Rough figures, taken from calculations and perturbed at random

Compound  System  Method  Remark  Result
bulk 2H-MoS2  complex of substitutional Cl on the S site and Cl substituting for S at nearest-neighbour separation  approximate HSE06  Cl_S–Cl_S(+2) has its parts in two layers  +2/+1 charge-state transition energy above the VBM 0.43 eV
zincite (ZnO)  Sn on Zn's site next to a vacancy of Zn  approximate HSE06  -  position of the +2/+1 level above the VBM 0.1 eV
bulk 2H-WSe2  missing W atom  approximate HSE06  -  -1/-2 thermodynamic level (from VBM) 0.83 eV
wurtzite GaN  nearest-neighbour configuration of the V_Ga defect and the Sc-on-Ga substitution  approximate HSE06  Sc_Ga–v_Ga can rearrange into a lower defect  transition level above valence band (0/-1) 1.12 eV